# Predictions of a model fitted to DFT for real and hypothetical materials (not simulated directly)

ML-HSE06 hybrid DFT run on amorphous Ge83Pa17 oxide (remark: a learned potential made the glass) finished: estimated E_gap (incl. tail states) = 4.85 eV